GaAs/Si0.8125Ge0.1875 on Si0.46875Ge0.53125(110) was studied in ML-HSE06 with spin–orbit coupling, where its predicted band gap Eg of Si0.8125Ge0.1875 equals 1.0 eV.
MgSe0.25Te0.75/CdSe0.125Te0.875 on CdTe(001) was studied in ML-HSE06 with spin–orbit coupling, where its predicted band gap Eg of CdSe0.125Te0.875 equals 1.1 eV.
the Al0.0625In0.9375P/AlSb0.4375As0.5625 interface grown on InP0.625Sb0.375(001) was studied in ML-HSE06 with spin–orbit coupling, where its predicted band gap Eg of AlAs0.5625Sb0.4375 equals 1.2 eV.
the MgTe0.375S0.625/Al0.125Ga0.875As0.875Sb0.125 interface grown on GaAs(001) was studied in ML-HSE06 with spin–orbit coupling, where its predicted band gap Eg of Al0.125Ga0.875As0.875Sb0.125 equals 1.2 eV.
Within ML-HSE06 with spin–orbit coupling, the ZnSe/Ge0.21875Si0.78125 interface grown on Ge(110) is found to have a predicted band gap Eg of Si0.78125Ge0.21875 of 0.9 eV.
Within ML-HSE06 with spin–orbit coupling, the Ga0.375Al0.625As/In0.3125Al0.6875As0.25P0.75 interface grown on GaP(001) is found to have a predicted band gap Eg of In0.3125Al0.6875As0.25P0.75 of 1.7 eV.
the Ga0.6875In0.3125Sb/InP interface grown on InP(001) was studied in ML-HSE06 with spin–orbit coupling, where its predicted band gap Eg of InP equals 1.4 eV.
the AlSb/In0.5Ga0.5As0.8125P0.0625Sb0.125 interface grown on GaAs0.3125Sb0.6875(001) was studied in ML-HSE06 with spin–orbit coupling, where its predicted band gap Eg of In0.5Ga0.5As0.8125P0.0625Sb0.125 equals 0.43 eV.